Estimated by a model fitted to DFT

Within surrogate HSE06, Nb on Al's site next to a vacancy of O in alpha-Al2O3 (R-3c) is found to have a neutral complex dissociation energy of 1.34 eV.
One Ti atom in place of a host C atom next to a single Li interstitial in 4H-SiC was studied in ML-HSE06 (remark: shallow levels aren't counted), where its energy of the +2/+1 transition below the conduction band bottom equals 2.68 eV.
Within ML-predicted HSE06, a nearest-neighbor pair of silicon replacing a hafnium atom and phosphorus replacing an oxygen atom in monoclinic HfO2 is found to have a pair binding energy at total charge +3 of 3.17 eV.
The nearest-neighbour configuration of substitutional F on the S site and the H_i defect in 2H-WS2 (P63/mmc) was studied in surrogate HSE06, where its binding energy (positive if they attract) (between neutral defects) equals 1.37 eV.